Surrogate-model predictions

With estimated r2SCAN, we obtain for diffusing W interstitials with charge 0 in SiC (F-43m) (3C) an activation energy for migration of 2.05 eV.